Formula & Space group & Functional & Reflectance (450 nm) [%] \\
\hline
tetragonal Hf$_3$Mg$_9$Ga$_2$Pd$_9$Pt & No. 115 & ML-r2SCAN & 47.8 \\